Machine-learning estimates, not calculations

- Pm-3m ScRh3(110) on Pm-3m KZnF3(100): estimated r2SCAN+rVV10 (remark: this method failed a lab check: work of separation) work of separation 1.76 J/m²
- NaTl-type LiGa(110)/hexagonal TaSi₂(0001) interface: estimated r2SCAN+rVV10 work of separation 2.04 J/m²
- Pm-3m HoHg(100) on Cmcm LaRh(001): estimated r2SCAN+rVV10 work of separation 2.42 J/m²
- P21/m Nb2Se3(10-1) on P4/mmm MnAl(001): estimated r2SCAN+rVV10 work of separation 1.62 J/m²
- rhombohedral SrCN₂(011̄2)/orthorhombic PdSe₂(001) interface: estimated r2SCAN+rVV10 work of separation 0.42 J/m²
- tetragonal Y₂BiO₂(103)/trigonal Te(101̄0) interface: estimated r2SCAN+rVV10 (remark: this method failed a lab check: work of separation) work of separation 0.69 J/m²
- Ag(111) on top of Ti-terminated 211 MAX-structured Ti₂SnC(0001): estimated r2SCAN+rVV10 (remark: this method has passed no lab check, and failed one on pairs that react) work of separation 3.26 J/m²
- tetragonal PdHg(101)/cubic Co₂MnSi(211) interface: estimated r2SCAN+rVV10 work of separation 2.75 J/m²